Machine-learning estimates, not calculations

ML-estimated r2SCAN+rVV10 run on Rh(111) [Fm-3m] on Ir3Si(110) [I4/mcm] finished: work of separation = 5.05 J/m²
ML-estimated r2SCAN+rVV10 run on NbAu2(10-11) [P6/mmm] on Ta2GaC(0001) [P63/mmc] finished: work of separation = 4.65 J/m²
ML-estimated r2SCAN+rVV10 run on Nb5N6(10-10) [P63/mcm] on BiOF(001) [P4/nmm] (remark: this method failed a lab check: work of separation) finished: work of separation = 1.64 J/m²
ML-estimated r2SCAN+rVV10 run on Nb3Te(110) [Pm-3n] on Zn(0001) [P63/mmc] finished: work of separation = 3.68 J/m²
ML-estimated r2SCAN+rVV10 run on Ru(0001) [P63/mmc] on LaGaO3(110) [Pnma] (remark: this method failed a lab check: work of separation) finished: work of separation = 1.4 J/m²
ML-estimated r2SCAN+rVV10 run on ZrPtGe(100) [Pnma] on MoP(0001) [P-6m2] finished: work of separation = 4.12 J/m²
ML-estimated r2SCAN+rVV10 run on Ir(110) [Fm-3m] on Sn(100) [I41/amd] finished: work of separation = 3.71 J/m²
ML-estimated r2SCAN+rVV10 run on NiGe(101) [Pnma] on YSF(0001) [P63/mmc] (remark: this method failed a lab check: work of separation) finished: work of separation = 0.54 J/m²